Compound & Theory & Remark & E [GPa] \\
\hline
a-As24Ge6Se59Si11 & ML-r2SCAN+rVV10 & a learned potential made the glass & 14.2 \\
a-Mg0.6B0.33Al0.07O1.2 & ML-r2SCAN+rVV10 & a learned potential made the glass & 104 \\